Wherever a method is named below, the value is a machine-learned estimate of what it would give, not a calculation or measurement. Some random noise has been added.

For Rh(111) deposited over B at a dose of 6.3e14 cm^-2 on monoclinic tungsten trioxide-type WO3(010) (remark: not checked against measurements), the surrogate r2SCAN interfacial work of separation (both surfaces relaxed, impurity retained by the one that binds it more strongly) is 1.0 J/m².
The value we adopt for the surrogate r2SCAN+rVV10 relaxed work of separation of an overlayer of Pb(001) on rock salt-type TaN(110) with H at an areal density of 4.6 nm^-2 at the buried interface (remark: this method has passed no lab check, and failed one on pairs that react) is 1.1 J/m2.
With surrogate r2SCAN+rVV10, the relaxed work of adhesion for Ti-ended aluminium diboride-type TiB2(0001) covered first with B at 3.4 atoms per nm² and then with NiAl(110) (remark: this method has passed no lab check, and failed one on pairs that react) is 3.8 J/m².
The entry for Ir(111)/anti-CdI2-type Ta2C(0001) with 8.6e14 atoms/cm² of N between film and substrate (remark: this method has passed no lab check, and failed one on pairs that react) records the surrogate r2SCAN+rVV10 relaxed film-substrate work of separation as 2.69 J/m².
For the relaxed work of separation (impurity left on the energetically preferred surface) for Mo(110) on SrO-ended SrTiO3(001) (cubic perovskite structure) with H at an areal density of 8.2 nm^-2 between them (remark: not checked against measurements), the surrogate r2SCAN value is 0.6 J/m².
Here the relaxed separation energy per unit area for the In(101)/Al2O3(100) (β-gallia structure) stack with an amount of N equivalent to 1.07 ML between the layers (remark: this method failed a lab check: a work of adhesion's change between two substrates) is given by surrogate r2SCAN+rVV10 as 0.2 J/m².
Surrogate r2SCAN puts the relaxed work of adhesion for Be(0001)/rhombohedral MoB2-type MoB2(10-14) with Mn at a dose of 1.0e15 cm^-2 between film and substrate (remark: not checked against measurements) at 4.3 J/m2.
Next is W(110)/SrO-ended cubic perovskite-type SrTiO3(001) with an amount of Mn equivalent to 0.78 ML between film and substrate (remark: this method failed a lab check: a work of adhesion's change between two substrates), where surrogate r2SCAN+rVV10 puts the separation energy per unit area (after relaxation, impurity kept on the side that minimizes the energy) at 1.8 J/m².
For the interface between In(101) and TaN-ended Ta2N(-12-11) (ε-Fe2N structure) containing 2.9 atoms/nm² of H (remark: this method has passed no lab check, and failed one on pairs that react), the relaxed separation energy per unit area expected from surrogate r2SCAN+rVV10 is about 2.1 J/m2.
The surrogate r2SCAN value of the relaxed work of adhesion for an interface holding P at 0.81 monolayer coverage between RuAl(110) and aluminium diboride-type YB2(10-11) (remark: not checked against measurements) is about 2.4 J/m2.
With the surrogate r2SCAN functional, the relaxed separation energy per unit area for the Sc(0001)/CrB-type VB(111) interface after the addition of F impurities at 1.3e15 cm⁻² (remark: not checked against measurements) works out to 2.2 J/m2.
